Estimates from a network trained on simulations for materials that may not exist:

ML-r2SCAN gives La in Al at 600 K a Gibbs free energy of grain boundary segregation of -1.8 eV. ML-r2SCAN predicts that Pt-doped Au at 500 K has a Gibbs free energy of grain boundary segregation of -0.1 eV. ML-r2SCAN predicts that Sr-doped Ru at 450 K has a Gibbs free energy of grain boundary segregation of -1.7 eV. ML-r2SCAN predicts that Ba-doped Cu at 400 K has a Gibbs free energy of grain boundary segregation of -2.3 eV.